## P42/mnm MnF2(110) on Fm-3m SrO(100)
ML-r²SCAN+rVV10 results
remark: this method failed a lab check
interfacial work of separation: 0.72 J m⁻²

## film of monoclinic TaAs₂(20-1) on orthorhombic MgB₇(010)
ML-r²SCAN+rVV10 results
remark: this method failed a lab check
interfacial work of separation: 2.10 J m⁻²

## P4/nmm SmSF(001) on P42/mnm FeGa3(101)
ML-r²SCAN+rVV10 results
remark: this method failed a lab check
interfacial work of separation: 1.10 J m⁻²

## film of hexagonal Ta₂AlC(0001) on cubic ZnS(100)
ML-r²SCAN+rVV10 results
remark: this method failed a lab check
interfacial work of separation: 2.99 J m⁻²